Properties predicted by machine learning for real and hypothetical materials.

[ML-r²SCAN] BN₂Sc [No. 2], 300 K: κ_L (isotopically pure) = 9.6 W/m-K
[ML-r²SCAN] O₃SbSc [No. 15], 300 K: κ_L (isotopically pure) = 3.6 W/m-K
[ML-r²SCAN+rVV10] HoTaO3 [Ima2]: κ_L (avg., isotopically pure, 300 K, r2SCAN-BTE) = 13.6 W/m-K
[ML-r²SCAN] Al₄BeGeO₁₁Si [No. 11], temperature: 300: κ_L (avg., isotopically pure, 300 K, r2SCAN-BTE) = 24.8 W/m-K
[ML-r²SCAN] Bi₂S₃Te₃Tm₂ [No. 166], 300 K: κ_L (isotopically pure) = 2.43 W/m-K
[ML-r²SCAN] LuO₇Pd₂Pr [No. 227], temperature: 300: κ_L (avg., isotopically pure, 300 K, r2SCAN-BTE) = 9.3 W/m-K
[ML-r²SCAN+rVV10] Be₄LiP₃ [No. 107]: κ_L (avg., isotopically pure, 300 K, r2SCAN-BTE) = 10.1 W/m-K
[ML-r²SCAN+rVV10] HgMgTe₂ [No. 8], 300 K: κ_L (isotopically pure) = 0.82 W/m-K
[ML-r²SCAN] RbSc3Al7O2F27 [Pnma]: κ_L (avg., isotopically pure, 300 K, r2SCAN-BTE) = 2.52 W/m-K
[ML-r²SCAN] LiTiRhGe [F-43m]: κ_L (avg., isotopically pure, 300 K, r2SCAN-BTE) = 17.2 W/m-K
[ML-r²SCAN+rVV10] KNaO [No. 62], 300 K: κ_L (isotopically pure) = 2.42 W/m-K
[ML-r²SCAN+rVV10] P₃SbSn₂Zn₂ [No. 5], 300 K: κ_L (isotopically pure) = 20.9 W/m-K
[ML-r²SCAN] Sr2LaRuO6 [C2/m]: κ_L (avg., isotopically pure, 300 K, r2SCAN-BTE) = 2.17 W/m-K
[ML-r²SCAN] Rb2Zn3S4 [Ibam], at 300 K: κ_L (isotopically pure) = 1.46 W/m-K
[ML-r²SCAN] O₄SnSr₃ [No. 139]: κ_L (avg., isotopically pure, 300 K, r2SCAN-BTE) = 3.6 W/m-K
[ML-r²SCAN] BaCaZnS3 [Cmcm], temperature: 300: κ_L (avg., isotopically pure, 300 K, r2SCAN-BTE) = 2.32 W/m-K